Ta11V4 (P6_3/m) | ML-DFT-r2SCAN (remark: without LO-TO splitting) | highest zone-center phonon frequency: 276 cm-1
K6TbErAs2P2O16 (P-3m1) | ML-DFT-r2SCAN (remark: without LO-TO splitting) | highest zone-center phonon frequency: 1094 cm-1